These calculated values have been blurred a little, so none is exact

formula & symmetry & system & functional & remark & result \\
\hline
α-quartz silicon dioxide & P3₂21 & C–Sn defect pair (CO–SnSi) & approximate hybrid DFT (HSE06) & C_O–Sn_Si(+2) may not be converged; the host may rearrange around C_O–Sn_Si(+2) & binding energy for (C_O-Sn_Si) (q = +2) from C_O (q = +2) + Sn_Si (q = 0) (> 0 is attractive) 2.57 eV \\
diamond cubic silicon & - & S–S defect pair (SSi–SSi) & approximate hybrid DFT (HSE06) & - & binding energy for (S_Si-S_Si) (q = 0) from S_Si (q = 0) + S_Si (q = 0) (> 0 is attractive) 2.68 eV \\
wurtzite gallium(III) nitride & - & Be–Ca defect pair (BeGa–CaGa) & approximate hybrid DFT (HSE06) & - & binding energy for (Be_Ga-Ca_Ga) (q = -1) from Be_Ga (q = -1) + Ca_Ga (q = 0) (> 0 is attractive) 0.65 eV \\
α-aluminium oxide & - & C–O defect pair (C_Al–Oᵢ) & approximate hybrid DFT (HSE06) & - & binding energy for EF at midgap (> 0 is attractive) 3.54 eV \\